Estimates from a network trained on simulations for materials that may not exist (not simulated directly):

formula & functional & remark & band offset CBM(second layer) − CBM(first layer) [eV] \\
\hline
KNbO3/BaSn0.75Hf0.25O3 heterojunction grown on LaInO3(001) & an ML model of a dielectric-dependent hybrid+SOC & this method failed a lab check & 1.4 \\
KNbO3/Ba0.5Ca0.5TiO3 on PrScO3(001) & an ML model of a dielectric-dependent hybrid+SOC & this method failed a lab check & 0.5 \\
BaTiO3/BaTi0.75Hf0.25O3 heterojunction grown on Ba0.5Sr0.5TiO3(001) & an ML model of a dielectric-dependent hybrid+SOC & this method failed a lab check & -0.1 \\
Pb0.5Sr0.5TiO3/PbGeO3 heterojunction grown on CaTiO3(001) & an ML model of a dielectric-dependent hybrid+SOC & this method failed a lab check & -1.9 \\
BaHf0.75Ti0.25O3/Ba0.5Sr0.5Sn0.25Ti0.75O3 on SrTiO3(001) & an ML model of a dielectric-dependent hybrid+SOC & this method failed a lab check & -0.6 \\
SrTi0.75Hf0.25O3/AgTaO3 heterojunction grown on NdGaO3(001) & an ML model of a dielectric-dependent hybrid+SOC & this method failed a lab check & 0.1 \\
β-AlGa0.5In0.5O3/β-Al1.25In0.25Ga0.5O3 heterojunction grown on β-Al0.5Ga1.5O3(010) & an ML model of a dielectric-dependent hybrid+SOC & this method failed a lab check & 0.8 \\
BiScO3/BiSc0.75Al0.25O3 heterojunction grown on SrTiO3(001) & an ML model of a dielectric-dependent hybrid+SOC & this method failed a lab check & -0.2 \\
β-Ga0.5Al1.5O3/β-Ga1.25Al0.75O3 heterojunction grown on β-Ga2O3(010) & an ML model of a dielectric-dependent hybrid+SOC & this method failed a lab check & -0.7 \\
Na0.5Ag0.5TaO3/PbZrO3 on PbZrO3(001) & an ML model of a dielectric-dependent hybrid+SOC & this method failed a lab check & 0.5 \\
β-Al0.75Ga1.25O3/β-Al0.75In0.25GaO3 on β-Al0.75In0.5Ga0.75O3(001) & an ML model of a dielectric-dependent hybrid+SOC & this method failed a lab check & -0.2 \\
Sr0.5Pb0.5SnO3/KTaO3 on KTa0.25Sb0.75O3(001) & an ML model of a dielectric-dependent hybrid+SOC & this method failed a lab check & -0.3 \\
β-Al0.75Ga1.25O3/β-Al1.25In0.5Ga0.25O3 on β-Al0.75Ga1.25O3(001) & an ML model of a dielectric-dependent hybrid+SOC & this method failed a lab check & -0.3 \\
BaTiO3/PbTiO3 heterojunction grown on BiAl0.25Sc0.75O3(001) & an ML model of a dielectric-dependent hybrid+SOC & this method failed a lab check & 0.1 \\
Ba0.5Ca0.5Hf0.25Ti0.75O3/BiLu0.5Al0.5O3 heterojunction grown on LaYO3(001) & an ML model of a dielectric-dependent hybrid+SOC & this method failed a lab check & 0.3 \\
Pb0.5Sr0.5SnO3/PbTiO3 heterojunction grown on SrSnO3(001) & an ML model of a dielectric-dependent hybrid+SOC & this method failed a lab check & -0.3 \\
Sr0.5Ba0.5TiO3/NaTaO3 heterojunction grown on PbZr0.25Hf0.75O3(001) & an ML model of a dielectric-dependent hybrid+SOC & this method failed a lab check & 0.3 \\
PbSnO3/KTa0.75Nb0.25O3 on PrScO3(001) & an ML model of a dielectric-dependent hybrid+SOC & this method failed a lab check & -0.2 \\
β-Ga2O3/β-Al1.25In0.5Ga0.25O3 heterojunction grown on β-Al0.25In0.25Ga1.5O3(001) & an ML model of a dielectric-dependent hybrid+SOC & this method failed a lab check & 0.5 \\
BaTiO3/Sr0.5Pb0.5Zr0.25Ti0.75O3 heterojunction grown on SrTiO3(001) & an ML model of a dielectric-dependent hybrid+SOC & this method failed a lab check & 0.1 \\
β-In0.5Ga1.5O3/β-Ga2O3 on β-Ga2O3(001) & an ML model of a dielectric-dependent hybrid+SOC & this method failed a lab check & 0.3 \\
Ba0.5Pb0.5Sn0.5Ti0.5O3/CaTi0.25Zr0.75O3 heterojunction grown on CaSnO3(001) & an ML model of a dielectric-dependent hybrid+SOC & this method failed a lab check & 0.3 \\
NaNbO3/PbGe0.75Zr0.25O3 heterojunction grown on AgSbO3(001) & an ML model of a dielectric-dependent hybrid+SOC & this method failed a lab check & 0.6 \\
β-Al1.5In0.25Ga0.25O3/β-Al1.25In0.5Ga0.25O3 heterojunction grown on β-Al0.5Ga1.5O3(001) & an ML model of a dielectric-dependent hybrid+SOC & this method failed a lab check & -0.5 \\
β-Al0.75In0.5Ga0.75O3/β-Al1.25In0.5Ga0.25O3 heterojunction grown on β-Al1.25Ga0.75O3(001) & an ML model of a dielectric-dependent hybrid+SOC & this method failed a lab check & 0.4 \\
La0.5Y0.5Al0.25Ga0.75O3/K0.5Na0.5SbO3 on SrZr0.75Sn0.25O3(001) & an ML model of a dielectric-dependent hybrid+SOC & this method failed a lab check & -4.0 \\
β-Ga1.75Al0.25O3/β-Ga2O3 heterojunction grown on β-Al0.75In0.25GaO3(001) & an ML model of a dielectric-dependent hybrid+SOC & this method failed a lab check & -0.2 \\
KTa0.5Nb0.5O3/SrHfO3 on KTaO3(001) & an ML model of a dielectric-dependent hybrid+SOC & this method failed a lab check & 2.8 \\
BaTiO3/SrHfO3 heterojunction grown on KTaO3(001) & an ML model of a dielectric-dependent hybrid+SOC & this method failed a lab check & 2.4 \\
AgNbO3/Ba0.5Ca0.5HfO3 on CaSnO3(001) & an ML model of a dielectric-dependent hybrid+SOC & this method failed a lab check & 2.6 \\
NaTa0.25Sb0.75O3/Sr0.5Pb0.5Zr0.25Sn0.75O3 on PrScO3(001) & an ML model of a dielectric-dependent hybrid+SOC & this method failed a lab check & 1.8 \\
YGa0.25Lu0.75O3/LaAl0.25Ga0.75O3 on NdGaO3(001) & an ML model of a dielectric-dependent hybrid+SOC & this method failed a lab check & -0.6 \\